A fitted model's guesses for real and hypothetical materials:

AuGePt₂Sr in P4/nmm | ML-r²SCAN | elastic tensor component C11: 157 GPa
CsPt4HgAs in Cmmm | ML-r²SCAN | imaginary dielectric function ε_2 (interband only) at 0.75 eV: 21.0
F₄₈Rb₉Sn₇Tl₇Zr in P4/nmm | ML-r2SCAN shifted to the HSE06 gap | index of refraction along c at a wavelength of 589 nm: 1.57
RbCuBr3 in C2/c | ML-r2SCAN+rVV10 | specific heat capacity at constant volume c_V (T = 298 K): 0.309 J/(g K)
Pt₆Y₇Zr₄ in Im3̄m | ML-r²SCAN | 450 nm reflectance: 48.0 %
YZnPO in R-3m, C on P's site | ML-HSE06 (remark: further charges may be stable) | E_CBM - E(−1/0): 2.00 eV
SbZnZr₂ in I4̄3m | ML-r²SCAN | negative ratio of transverse to axial strain: 0.278
CoNi₄Sc₃ in P4/mmm | ML-r²SCAN | bulk modulus B: 130 GPa